Surrogate-model predictions

{"formula": "bixbyite In2O3", "sg": "No. 206", "case": "(Sr_{In}–H_{i}) defect complex", "xc": "ML-predicted HSE06 hybrid DFT", "pair binding energy for neutral defects (positive = bound) [eV]": 2.69}
{"formula": "CuAu-type In0.5Ga0.5As", "case": "(Ge_{In}–Mg_{Ga}) defect complex, ordered alloy phase", "xc": "ML-estimated HSE06 hybrid DFT", "pair binding energy for Fermi energy at the conduction band edge (positive = bound) [eV]": 0.33}
{"formula": "zinc-blende ZnTe", "case": "vacancy-assisted diffusion of substitutional Hf on Zn sites, q=0", "xc": "estimated r2SCAN meta-GGA", "migration barrier [eV]": 1.44}
{"formula": "4H-SiC", "case": "interstitial P diffusion, q=+5", "xc": "ML-r2SCAN meta-GGA", "migration barrier [eV]": 2.94}
{"formula": "zinc-blende SiGe", "sg": "F-43m", "case": "C on Ge's site next to interstitial Cr, an ordered alloy", "xc": "estimated HSE06 hybrid DFT", "pair binding energy for (C_{Ge}–Cr_{i})^0 from C_{Ge}^0 + Cr_{i}^0 (positive = bound) [eV]": 0.38}
{"formula": "ordered Hf0.5Zr0.5O2", "sg": "No. 7", "case": "(In_{Hf}–Lu_{Hf}) defect complex, ordered alloy phase", "xc": "ML-HSE06 hybrid DFT", "pair binding energy for (In_{Hf}–Lu_{Hf})^+ from In_{Hf}^+ + Lu_{Hf}^0 (positive = bound) [eV]": 0.85}
{"formula": "monoclinic ZrO2", "sg": "No. 14", "case": "(Ba_{Zr}–Si_{Zr}) defect complex", "xc": "estimated HSE06 hybrid DFT", "pair binding energy for neutral defects (positive = bound) [eV]": 1.8}
{"formula": "zinc-blende AlAs", "case": "(Vac_{Al}–Cu_{i}) defect complex", "xc": "ML-estimated HSE06 hybrid DFT", "remark": "shallow levels aren't counted", "(+/0) defect level above the top of the valence band [eV]": 0.26}
{"formula": "zinc-blende GaAs", "sg": "F-43m", "case": "Te on As's site next to W on Ga's site", "xc": "ML-HSE06 hybrid DFT", "pair binding energy for neutral defects (positive = bound) [eV]": 0.77}
{"formula": "2H-MoS2", "sg": "P63/mmc", "case": "La on Mo's site next to N on S's site", "xc": "ML-HSE06 hybrid DFT", "pair binding energy for Fermi energy at the valence band edge (positive = bound) [eV]": 1}
{"formula": "theta-Al2O3", "case": "(Cl_{O}–Mo_{Al}) defect complex", "xc": "estimated HSE06 hybrid DFT", "pair binding energy for Fermi energy at the valence band edge (positive = bound) [eV]": -1.31}
{"formula": "m-HfO2", "case": "(Ba_{Hf}–C_{i}) defect complex", "xc": "estimated HSE06 hybrid DFT", "pair binding energy for (Ba_{Hf}–C_{i})^3- from Ba_{Hf}^2- + C_{i}^- (positive = bound) [eV]": 0.29}
{"formula": "fcc Cu", "case": "vacancy-assisted diffusion of substitutional Li on Cu sites", "xc": "surrogate r2SCAN meta-GGA", "migration barrier [eV]": 0.67}
{"formula": "hexagonal GaN", "case": "(Ca_{Ga}–Ga_{N}) defect complex", "xc": "ML-estimated HSE06 hybrid DFT", "pair binding energy for (Ca_{Ga}–Ga_{N})^0 from Ca_{Ga}^- + Ga_{N}^+ (positive = bound) [eV]": 1.02}
{"formula": "Sc2O3", "sg": "Ia-3", "case": "Pt migration by the interstitial mechanism, bixbyite, charge 0", "xc": "surrogate r2SCAN meta-GGA", "migration barrier [eV]": 1.47}
{"formula": "tetragonal SrTiO3", "sg": "I4/mcm", "case": "Ca on Ti's site next to F on O's site", "xc": "estimated HSE06 hybrid DFT", "remark": "shallow levels aren't counted", "(+/−) defect level above the top of the valence band [eV]": 0.82}
{"formula": "wurtzite BeO", "case": "(Ge_{Be}–N_{i}) defect complex", "xc": "ML-estimated HSE06 hybrid DFT", "remark": "shallow levels aren't counted", "(4+/3+) defect level above the top of the valence band [eV]": 0.09}
{"formula": "zinc-blende ZnSe", "case": "interstitial Be diffusion, q=0", "xc": "surrogate r2SCAN meta-GGA", "migration barrier [eV]": 0.75}
{"formula": "periclase (MgO)", "case": "(Al_{Mg}–Ge_{Mg}) defect complex", "xc": "ML-estimated HSE06 hybrid DFT", "remark": "shallow levels aren't counted", "(+/−) defect level above the top of the valence band [eV]": 5.58}
{"formula": "beta-Ga2O3", "case": "(C_{Ga}–Y_{Ga}) defect complex", "xc": "ML-HSE06 hybrid DFT", "pair binding energy for neutral defects (positive = bound) [eV]": 0.47}
{"formula": "diamond (C)", "case": "(Co_{i}–Na_{i}) defect complex", "xc": "ML-HSE06 hybrid DFT", "pair binding energy for (Co_{i}–Na_{i})^- from Co_{i}^- + Na_{i}^+ + e⁻ (positive = bound) [eV]": 2.13}
{"formula": "zinc-blende CdTe", "sg": "No. 216", "case": "(B_{Cd}–Zn_{Cd}) defect complex", "xc": "surrogate HSE06 hybrid DFT", "pair binding energy for neutral defects (positive = bound) [eV]": 0.05}
{"formula": "c-Si", "case": "(Ag_{Si}–Mo_{Si}) defect complex", "xc": "surrogate HSE06 hybrid DFT", "remark": "shallow levels aren't counted", "(0/−) defect level above the top of the valence band [eV]": 0.96}
{"formula": "quartz (SiO2)", "sg": "No. 154", "case": "(K_{Si}–Vac_{Si}) defect complex", "xc": "ML-predicted HSE06 hybrid DFT", "pair binding energy for neutral defects (positive = bound) [eV]": 5.04}